Mg3CrN4 [I-42m, No. 121]
functional: ML-HSE06 hybrid DFT
enthalpy of formation: -0.70 eV per atom

Nowotny–Juza LiZnP(110) grown on orthorhombic Ba2PdF6(100)
functional: ML-r2SCAN+rVV10 with HSE06 band edges
valence band lineup (film measured from the substrate): 3.07 eV

CoSO3·2H2O [P21/c, No. 14]
functional: ML-r2SCAN+U and HSE06
static dielectric constant κ: 6.08

SrB2(P2O7)2 [Pmmm], at 300 K
functional: ML-r2SCAN meta-GGA
lattice contribution to thermal conductivity in the isotopically pure limit: 3.17 W/mK

Sn2GeBr6 [Pnma, No. 62]
functional: ML-r2SCAN meta-GGA
ε_inf: 5.19

amorphous Ge36Si22Sb9Se33
functional: an ML model of a learned potential
mass per unit volume: 4.34 g/cm^3

Bi3TaO7 [Cmcm, No. 63], Bi–Ta exchange defect, charge: 0
functional: ML-r2SCAN meta-GGA
antisite pair formation energy (nearby sites): 1.54 eV

SrN2Br2 [C2/m, No. 12]
functional: ML-HSE06 hybrid DFT
predicted bandgap energy: 6.34 eV